Compound & Symmetry & System & Theory & Remark & Result \\
\hline
ThZrSe6 & Pm & - & ML-r2SCAN+rVV10 & - & hole mass 0.90 m_e \\
fcc elemental magnesium & - & isolated Al impurity & ML-r²SCAN & - & heat of solution from its element -0.05 eV \\
hexagonal Ti$_{2}$AlN(0001)/cubic BaZrO$_{3}$(100) & - & - & ML-r2SCAN+rVV10 with HSE06 band edges & this method failed a lab check & electron barrier 0.52 eV \\
Cu$_{3}$KS$_{2}$ & P$\bar{3}$m1 & $\mathrm{V_{Cu}}$ (q = 0) defect, Cu-rich & ML-r²SCAN & - & formation energy 0.84 eV \\
ZrSiS/1L BiOI & - & - & ML-r2SCAN+rVV10 & - & unrelaxed work of separation 0.25 J/m² \\
Ti6Cu3Ni10Ag & P-6c2 & - & ML-r²SCAN & - & bulk modulus 182 GPa \\
HgSnBaTe$_{3}$S & P4/nbm & - & ML-HSE & - & estimated band gap 1.18 eV \\
Ru$_{3}$Zr gate electrode on HfO$_{2}$, with 4.5 O/nm² at the interface & - & - & ML-r²SCAN & a learned potential made the glass & unrelaxed work of separation 3.50 J/m² \\
SrLi$_{4}$B$_{2}$Mo$_{5}$P$_{4}$ & P3 & (0001) surface plane & ML-r²SCAN & - & surface energy 0.73 J/m2 \\
Bi(0001) coating on TeO$_{2}$(100) & - & - & ML-r2SCAN+rVV10 with HSE06 band edges & - & electron barrier 1.74 eV \\
Fe(110)/1L InSe & - & - & ML-r2SCAN+rVV10 with HSE06 band edges & this method failed a lab check & electron barrier 0.65 eV \\
cubic GaAs(100) on top of cubic GaP(110) & - & - & ML-r2SCAN+rVV10 with HSE06 band edges & - & valence offset (film less substrate) 0.44 eV \\
hexagonal Nb$_{3}$S$_{4}$(10$\bar{1}$0)/orthorhombic LaYO$_{3}$(100), fit 2 & - & - & ML-r2SCAN+rVV10 with HSE06 band edges & this method failed a lab check & electron barrier 2.53 eV \\
Fm-3m CaSe(100) on F-43m HoAuSn(110) & - & - & ML-r2SCAN+rVV10 with HSE06 band edges & 4f levels left out & valence offset (film less substrate) -2.27 eV \\
Ba$_{3}$KSbO$_{6}$ & R$\bar{3}$c & - & ML-r²SCAN & - & formation energy -2.48 eV/atom \\
YCuPbSeS2 & Cmcm & (131) surface & ML-RPBE & - & adsorption energy of OH by RPBE 0.26 eV \\
NaScBa2 & R-3m & (02-21)-oriented surface & ML-r²SCAN & - & work function 2.40 eV \\
amorphous Bi51Te42Ti7 oxide & - & - & ML-r2SCAN+rVV10 & a learned potential made the glass & formation energy -1.40 eV/atom \\
amorphous Fe69B20Co7Zr4 & - & - & ML-r²SCAN & a learned potential made the glass; the modulus is about 15% above a fully relaxed glass's & Young's modulus 170 GPa \\
YRhGaSb3 & I4/mmm & - & ML-r²SCAN & - & formation energy -0.56 eV/atom \\
Sc$_{6}$Ti$_{2}$H & Fm$\bar{3}$m & - & ML-GGA-PBEsol & - & resistivity at 300 K 136 μΩ cm \\
InZnPS & R3m & pair of In_Zn and Zn_In antisite defects, charge: 0 & ML-r²SCAN & - & energy to exchange two nearby atoms 0.10 eV \\
In$_{0.1875}$Al$_{0.0625}$Ga$_{0.75}$As–In$_{0.1875}$Al$_{0.8125}$P heterointerface, (110) orientation, at the in-plane lattice constant of AlP & - & - & ML-HSE06 with spin–orbit coupling & this method failed a lab check & hole barrier from the first layer into the second 1.19 eV \\
TaRe$_{2}$Sr$_{2}$O$_{2}$ & I4/mmm & - & ML-r2SCAN+rVV10 & - & formation energy -1.59 eV/atom \\
W$_{3}$Au gate electrode on Al$_{2}$O$_{3}$, with 4.5 O/nm² at the interface & - & - & ML-r²SCAN & a learned potential made the glass & unrelaxed work of separation 2.10 J/m² \\
amorphous Ti78Bi11Si11 oxide & - & - & ML-r2SCAN+rVV10 & a learned potential made the glass & formation energy -3.08 eV/atom \\
Pt$_{7}$Ga$_{2}$La$_{4}$Ca$_{2}$Li$_{3}$ & Pmm2 & (012) surface plane & an ML model of the study of adsorption in HSE06+D4 (starting from r2SCAN's structures) & - & adsorption energy of C by HSE06+D4 2.95 eV \\
Zr2Al & P63/mmc & (11-20) surface & ML-r2SCAN+rVV10 & - & surface energy 1.98 J/m2 \\
SnTl$_{2}$Te$_{3}$ & Cmce & - & ML-r2SCAN+rVV10 & - & shear modulus 10.6 GPa \\
Nb$_{15}$Zn$_{16}$Ge$_{12}$Pd$_{14}$ & I4/m & - & ML-r2SCAN, quasi-harmonic to first order & - & mean linear thermal expansion at 300 K by r2SCAN 9.9 10⁻⁶/K \\
Zn$_{4}$PtSr & P$\bar{6}$m2 & - & ML-r²SCAN & - & bulk modulus 81 GPa \\
Au impurity in Ti at T = 900 K & - & - & ML-r²SCAN & - & free energy of segregation to grain boundaries -0.33 eV \\